A fitted model's guesses (not first-principles results)

an AlTiW2O8(100) slab (P-1) (from the bulk band edges) was studied in ML-r2SCAN+U, where its ionization potential equals 5.52 eV. a Sr2In2O5(211) slab (P21/c) (from the bulk band edges) was studied in ML-r2SCAN, where its ionization potential equals 4.98 eV. The (110) surface of ZnMnSi2O6 (C2/c) (from the bulk band edges) was studied in ML-r2SCAN+U, where its ionization potential equals 6.50 eV. an InAl2As3(100) slab (Imm2) (from the bulk band edges) was studied in ML-HSE06, where its ionization potential equals 5.61 eV. an AlV6S12(100) slab (Imm2) (from the bulk band edges) was studied in ML-r2SCAN+rVV10, where its ionization potential equals 5.71 eV. Within ML-HSE06, a SrSiO3(10-1) slab (C2/c) (from the bulk band edges) is found to have an ionization potential of 8.09 eV. Within ML-r2SCAN+U, a NaReO4(001) slab (P-1) (from the bulk band edges) is found to have an ionization potential of 8.22 eV. Within ML-r2SCAN+rVV10, a Rb2SnTe4(20-1) slab (P21/m) (from the bulk band edges) is found to have an ionization potential of 4.28 eV. The (111) surface of Zn2SmSbO6 (Fm-3m) (from the bulk band edges) was studied in ML-r2SCAN (remark: 4f levels left out), where its ionization potential equals 6.04 eV. a Sn4(Co2O4)(PO4)2(100) slab (P1) (from the bulk band edges) was studied in ML-HSE06, where its ionization potential equals 5.98 eV. a CaZrO3(101) slab (Pnma) (from the bulk band edges) was studied in ML-r2SCAN, where its ionization potential equals 5.98 eV. a GaCoMoO6(110) slab (P42/mnm) (from the bulk band edges) was studied in ML-r2SCAN, where its ionization potential equals 7.56 eV.